Neural-network predictions for possibly hypothetical materials.

We ran ML-r2SCAN, from the Fermi surface on trigonal Hf6Sc6FeNiRu10 in P3m1 and found that its mean plasma frequency is 3.84 eV.